Estimated by a model fitted to DFT

- hexagonal La(0001) grown on tetragonal HfH2(101): ML-estimated r2SCAN+rVV10 work per unit area to separate the interface into two free surfaces 1.92 J m-2
- rhombohedral Sb(0001) grown on orthorhombic Pd2B(010): ML-estimated r2SCAN+rVV10 work per unit area to separate the interface into two free surfaces 1.33 J m-2
- CsCl-type HoMg(100) grown on tetragonal Hf3Ge(100): ML-estimated r2SCAN+rVV10 work per unit area to separate the interface into two free surfaces 2.89 J m-2
- trigonal SiTe2(0001) grown on cubic Si(110): ML-estimated r2SCAN+rVV10 (remark: this method failed a lab check: work of separation) work per unit area to separate the interface into two free surfaces 1.04 J m-2
- Pm-3m VTc(110) on P63/mmc Hf(10-10): ML-estimated r2SCAN+rVV10 work per unit area to separate the interface into two free surfaces 4.64 J m-2
- cubic ZnTe(110) grown on cubic Cs2GeF6(110): ML-estimated r2SCAN+rVV10 work per unit area to separate the interface into two free surfaces 0.24 J m-2
- TiAl3-type NbGa3(101) grown on monoclinic ZrO2(11-1): ML-estimated r2SCAN+rVV10 (remark: this method failed a lab check: work of separation) work per unit area to separate the interface into two free surfaces 1 J m-2
- body-centered cubic Li(111) grown on hexagonal MoP(10-10): ML-estimated r2SCAN+rVV10 work per unit area to separate the interface into two free surfaces 2.47 J m-2
- P-6m2 MoC(10-10) on P-6m2 MoP(10-10): ML-estimated r2SCAN+rVV10 work per unit area to separate the interface into two free surfaces 2.76 J m-2
- Sn(100) on TaN-ended Ta2N(10−11) (ε-Fe2N structure): ML-estimated r2SCAN+rVV10 (remark: this method has passed no lab check, and failed one on pairs that react) reversible work per unit area to separate the interface into two free surfaces 1.89 J m-2
- Im-3m Cs(110) on P63/mmc Na3P(10-10): ML-estimated r2SCAN+rVV10 (remark: this method failed a lab check: work of separation) work per unit area to separate the interface into two free surfaces 0.18 J m-2
- L12 ScRh3(100) grown on cubic NdSe(100): ML-estimated r2SCAN+rVV10 work per unit area to separate the interface into two free surfaces 2.94 J m-2